Values estimated by a neural network for real and hypothetical materials.

crystal  functional  interfacial energy γ [J/m2]
In2AsP(001)/W interface  ML-r2SCAN  1.49
AlSb(110)/Ni2Si interface  ML-r2SCAN  1.09
CdS(0001)/ScCu interface  ML-r2SCAN  -2.07
Si(100)/Hf5Ga3 interface, with segregated Li  ML-r2SCAN  0.29